AlSr₃Sb₃ (Cmce, No. 64), silicon incorporated on the aluminum sublattice (Si_Al), in the growth that favours it most; ML-r²SCAN+rVV10 with HSE06 band edges (remark: further charges may be stable); midgap formation energy: 0.60 eV
AlRhO₃ (P6₃/mmc, No. 194), lanthanum incorporated on the rhodium sublattice (La_Rh), in the growth that favours it most; ML-r²SCAN with HSE06 band edges (remark: further charges may be stable); midgap formation energy: 3.92 eV
Sc₅RbTe₈ (C2/m, No. 12), rubidium monovacancy (V_Rb), in the growth that favours it most; ML-r²SCAN+rVV10 with HSE06 band edges (remark: further charges may be stable); midgap formation energy: -0.02 eV
barium indium niobate (P2₁/c, No. 14), niobium-on-indium antisite (Nb_In), in the growth that favours it most; ML-r²SCAN with HSE06 band edges (remark: further charges may be stable); midgap formation energy: -1.14 eV
lanthanum fluoride selenide (P6₃/mmc, No. 194), yttrium incorporated on the lanthanum sublattice (Y_La), in the growth that favours it most; ML-r²SCAN with HSE06 band edges (remark: further charges may be stable); midgap formation energy: 0.49 eV
AlHoLa₂O₆ (P2₁/c, No. 14), aluminum-on-holmium antisite (Al_Ho), in the growth that favours it most; ML-r²SCAN with HSE06 band edges (remark: further charges may be stable); midgap formation energy: 0.80 eV
Hg₄Be₄Te₃Se₂S₃ (P2₁, No. 4), aluminum incorporated on the beryllium sublattice (Al_Be), in the growth that favours it most; ML-r²SCAN with HSE06 band edges (remark: further charges may be stable); midgap formation energy: 0.21 eV
Ba₅Se₄S (Immm, No. 71), lanthanum incorporated on the barium sublattice (La_Ba), in the growth that favours it most; ML-r²SCAN+rVV10 with HSE06 band edges (remark: further charges may be stable); midgap formation energy: -0.92 eV
CdZn2Be2S5 (C2), Cl on S's site; an ML model of the study of a defect (r²SCAN+rVV10, against HSE06's band edges, with one trapped carrier's self-interaction removed) (remark: further charges may be stable); ΔHf of the defect at EF = E_VBM + Eg/2 in its most favorable growth limit: 0.63 eV
YAgS₂ (P3m1, No. 156), sulfur interstitial (Sᵢ), in the growth that favours it most; ML-r²SCAN with HSE06 band edges (remark: further charges may be stable); midgap formation energy: 1.25 eV
ZnMnCaP₂ (P3m1, No. 156), calcium monovacancy (V_Ca), in the growth that favours it most; ML-r²SCAN with HSE06 band edges (remark: further charges may be stable); midgap formation energy: 0.64 eV
ZrSrSiO₅ (P1̄, No. 2), fluorine incorporated on the oxygen sublattice (F_O), in the growth that favours it most; ML-r²SCAN with HSE06 band edges (remark: further charges may be stable); midgap formation energy: -0.61 eV